Calculated results with some random noise added

| formula | space group | system | theory | remark | result |
|---|---|---|---|---|---|
| monoclinic HfO2 | P21/c | Zr on Hf's site | approximate DFT-HSE06 | - | ε(-/0) − Ev 5.9 eV |
| diamond cubic Si | Fd-3m | Se on Si's site next to Sn on Si's site | approximate DFT-HSE06 | - | Eb (energy cost of separating the pair) for (Se_Si-Sn_Si)⁺ formed from Se_Si⁺ + Sn_Si⁰ 0.34 eV |
| quartz (SiO₂) | #154 | Naᵢ-Mg_Si pair | approximate DFT-HSE06 | the host may rearrange around Mg_Si–Na_i(+2); the host may rearrange around Mg_Si–Na_i(+1) | ε(+/2+) − Ev 0.9 eV |
| monoclinic ZrO2 | P21/c | Si on Zr's site next to Si on Zr's site | approximate DFT-HSE06 | - | Ec − ε(0/+) 4.29 eV |
| 3C-SiC | #216 | V_Si-B_Si pair | approximate DFT-HSE06 | B_Si–v_Si(0) can rearrange into a lower defect; B_Si–v_Si can rearrange into a lower defect | ε(-/0) − Ev 1.21 eV |
| θ-Al₂O₃ | #12 | carbon diffusing interstitially, q = -2 | approximate DFT-r2SCAN | - | E_mig along [0 1 0] 1.72 eV |
| GaN | - | Fᵢ-As_N pair | approximate DFT-HSE06 | the host may rearrange around As_N–F_i(+1); As_N–F_i can rearrange into a lower defect; the host may rearrange around As_N–F_i(+3) | ε(+/3+) − Ev 0.75 eV |